# Surrogate-model predictions

| Formula | Symmetry | Theory | Electronic permittivity by r2SCAN |
|---|---|---|---|
| Ca8Al3GaBi4S20 | P21/c | ML-DFT-r2SCAN | 6.18 |